Estimated by a model fitted to DFT

Q: What does ML-predicted HSE06 give for the nearest-neighbour pair of interstitial C and one Li atom in an interstitial position in diamond?
A: The charge-neutral pair binding energy is 4.58 eV.

Q: What does surrogate HSE06 give for carbon replacing a nitrogen atom next to sulfur on the nitrogen site in β-Si3N4?
A: The complex binding energy with E_F at the valence band's top is -0.28 eV.

Q: What does ML-HSE06 give for the C_Ga-Li_i pair in wurtzite GaN?
A: The binding energy (positive if they attract) (Fermi level at the conduction band's bottom) is 0.95 eV.

Q: What does ML-predicted HSE06 give for a Ca_Al substitution next to interstitial Li in wurtzite AlN [P63mc]?
A: The equilibrium binding energy at mid-gap is 0.86 eV.

Task: estimate the surrogate HSE06 result for the first-neighbour pair formed by the W_Mo substitutional defect and Si substituting for S in bulk 2H-MoS2.
Answer: binding energy for E_F pinned at the conduction band's bottom -0.1 eV

Task: estimate the surrogate HSE06 result for a tin atom occupying a silicon site paired with a C_i interstitial in hafnon, HfSiO4.
Answer: binding energy (positive if they attract) (Sn_Si(0) + C_i(0) → Sn_Si–C_i(0)) 0.6 eV

Q: What does ML-estimated HSE06 give for the nearest-neighbour configuration of the Mg-on-La substitution and substitutional Fe on the Al site in rhombohedral LaAlO3 [R-3c]?
A: The fixed-charge binding energy for Fe_Al(0) + Mg_La(-1) → Fe_Al–Mg_La(-1) is 0.18 eV.

Task: estimate the ML-predicted HSE06 result for substitutional Cl on the O site as a nearest neighbour of a single Ti atom replacing Zn in wurtzite ZnO.
Answer: pair binding energy at total charge +3 -1.26 eV

Q: What does ML-predicted HSE06 give for a Na_Hf substitution paired with tantalum substituting for hafnium in HfZrO4 [Pc] (an ordered alloy)?
A: The reaction energy gain for Na_Hf(0) + Ta_Hf(+1) → Na_Hf–Ta_Hf(+1) is 0.24 eV.

Task: estimate the ML-HSE06 result for C on the S sublattice and the Cl_i defect side by side in cubic ZnS.
Answer: stabilization energy of the pair in C_S(0) + Cl_i(0) → C_S–Cl_i(0) 1.8 eV

Q: What does ML-HSE06 give for a C_Si substitution next to Pd replacing a Si atom in Si-I?
A: The binding energy (positive if they attract) (Fermi level at the conduction band's bottom) is 0.52 eV.

Q: What does surrogate HSE06 give for the Se_O-Sn_Si pair in zircon, ZrSiO4?
A: The charge-conserving binding energy for Se_O(+3) + Sn_Si(0) → Se_O–Sn_Si(+3) is 0.71 eV.

Task: estimate the ML-estimated HSE06 result for one K atom in an interstitial position and an interstitial O atom on neighbouring sites in monoclinic HfO2 [P21/c].
Answer: binding energy of the complex formed via K_i(+1) + O_i(0) → K_i–O_i(+1) 0.29 eV

Q: What does surrogate HSE06 give for C at a site normally held by O and P occupying one Ge site on neighbouring sites in argutite (GeO2)?
A: The energy lowering upon pairing, C_O(-1) + P_Ge(+1) → C_O–P_Ge(0) is 1.14 eV.

Q: What does surrogate HSE06 give for gallium replacing a tin atom next to niobium on the tin site in alpha-SnO?
A: The neutral complex dissociation energy is 0.68 eV.

Task: estimate the ML-HSE06 result for Al at a site normally held by Cd directly beside a single Hf atom replacing Cd in zinc-blende CdTe.
Answer: binding energy (attraction positive) for Al_Cd(+1) + Hf_Cd(+2) → Al_Cd–Hf_Cd(+3) -0.46 eV